Learned estimates of DFT results for real and hypothetical materials (not calculations)

| formula | symmetry | system | functional | result |
|---|---|---|---|---|
| CsHS2O7 | P-1 | S migration by the vacancy mechanism, charge: 3, path: the easiest | ML-r2SCAN on a learned potential's paths | migration barrier 1.20 eV |
| F6GaNaPd | No. 2 | - | ML-HSE06 | electronic permittivity 2.32 |